Crystal	Space group	Theory	Remark	Highest optical phonon frequency at Γ [1/cm]
SrMnFeP2O8	#2	ML-r2SCAN+U	without LO-TO splitting	1128
CaCu2Sb2Au10Se10	#2	ML-r2SCAN+rVV10	without LO-TO splitting	260
Zr2HfO6	#62	ML-hybrid DFT (HSE06)	without LO-TO splitting	783
MgSr2P2	#72	ML-r2SCAN+rVV10	without LO-TO splitting	352